Estimates, from a fitted model

For each compound: ML-estimated volume per atom [Å³]; ML-estimated thermal conductivity [W/(m K)]
Zn41Co8 13.79 32.5
CuH12Te6S4Cl2O4 (P21/c) 16.21 0.97
BaSr8Cu4Re3O24 12.79 1.77
Ti2Hg3Bi2O4F12 13.96 0.63
PO9KC3I3 19.70 1.36
SeC6O6 14.32 3.13
Ca2Nd2Ti2Fe2O11 11.93 1.94
RbZn(NO2)3 13.66 1.43
CaNaCoF6 13.41 2.48
ordered Ba0.5Sr0.5Bi 39.0 9.8
RbScV4O12 15.65 2.43
Sr2In2NiW2O12 12.26 2.24
K2RuAlO4F 14.58 2.40
NaLiFePt4O10 11.45 4.60
NdAl2ClO4 13.71 4.10
CaGdCuO3F 12.73 3.61